FeNbHf metallic glass (atomic ratio Fe:Nb:Hf = 63:21:16) by ML-r2SCAN meta-GGA (remark: a learned potential made the glass; the modulus is about 15% above a fully relaxed glass's) -> modulus of elasticity 123 GPa
film of AlAs(110) on CuAlS₂(110) by ML-r²SCAN+rVV10 with HSE06 band edges -> valence band lineup (film measured from the substrate) 0.6 eV
Ta(110) on In2O3(0001) (corundum structure) by ML-r²SCAN+rVV10 with HSE06 band edges -> φ_Bn -0.7 eV
AlAs₃S₅Cl₄ (P2₁/m, monoclinic) by ML-r²SCAN and r²SCAN+rVV10 -> static dielectric constant 6.0
(111)-oriented double perovskite Ca₂ScNbO₆ surface by ML-r2SCAN meta-GGA -> γ_surf 1.3 J m⁻²
CaGe₄O₉ (C2, monoclinic) by ML-r2SCAN meta-GGA -> r2SCAN-BTE orientationally averaged lattice thermal conductivity at 300 K in the isotopically pure limit 5 W/mK
CoGa₄B₂O₁₀ (P2₁/c, monoclinic) by ML-r²SCAN+U and PBEsol+U -> electronic part of the relative permittivity (ε_el) 3.9
Mo₃Hf intermetallic (Pm-3n, cubic), (100) slab by ML-DFT (PBEsol) -> work function Φ 4.1 eV
TiSi₂(010) [Cmcm] on a SrCO₃(101) substrate by ML-r²SCAN+rVV10 with HSE06 band edges (remark: this method failed a lab check) -> φ_Bn 1.5 eV
potassium zirconium gallium nitride (KZr₁₁Ga₃N₁₈) (Pm, monoclinic), (021) slab, from the bulk band edges by ML-HSE06 hybrid DFT -> ionization energy 4.7 eV
1L PtTe₂ supported on TaSe₂ by ML-r²SCAN+rVV10 with HSE06 band edges (remark: this method failed a lab check) -> φ_Bn 1.0 eV
AlP(001) contacted by LaOs₂ by ML-r2SCAN meta-GGA -> interface energy E_int -0.6 J m⁻²
NaScZr2O6 (C2/c) by ML-r2SCAN meta-GGA -> static dielectric constant 13
Rh(111) on top of LiF(001) by ML-r²SCAN+rVV10 with HSE06 band edges -> φ_Bn 6.5 eV
Ag₂CdSnTe₃Se (Cm, monoclinic), interstitial Cu atom (Cuᵢ) by an ML model of the study of a defect (r²SCAN+rVV10, against HSE06's band edges) (remark: further charges may be stable) -> defect formation enthalpy at mid-gap E_F under the growth conditions most favourable to the defect 0.9 eV
V3W5 (P4/mmm) by ML-r2SCAN meta-GGA -> heat of formation -0.1 eV atom⁻¹
a-Si₂₃B₁₁.₇Al₅.₇O₃₄.₆N₂₅ by ML-r²SCAN with HSE06's shift (remark: a learned potential made the glass; this method failed a lab check) -> predicted Tauc-plot optical bandgap 5.3 eV
niobium gallium germanide (Nb₄Ga₃Ge) (P4/mmm, tetragonal) by ML-r2SCAN meta-GGA -> heat of formation -0.3 eV atom⁻¹
a-Zr₂₅.₉Lu₁₄.₆O₃₀.₉N₂₈.₅ by ML-r²SCAN+rVV10 (remark: a learned potential made the glass) -> energy of formation -2.7 eV atom⁻¹
GaAs/GaAs0.5P0.5 on Cd0.75Mg0.25Se(110) by ML-HSE06 with spin–orbit coupling (remark: this method failed a lab check) -> valence band lineup (first layer measured from the second layer) 0.1 eV
Cu₂HfSe₂S (C2/m, monoclinic) by ML-r2SCAN meta-GGA -> predicted E_g 0.9 eV
Ba7MgGa32O56 (C2), (10-1) surface by ML-RPBE -> RPBE ΔE_ads(*H) -0.3 eV
a-Nb₂₀.₄Zr₉.₆O₇₀.₁ by ML-r²SCAN+rVV10 (remark: a learned potential made the glass) -> volumetric mass density 4.7 g/cm³
Li(110) on LaScO3(010) (orthorhombic perovskite structure) by ML-r²SCAN+rVV10 with HSE06 band edges -> φ_Bn 1.6 eV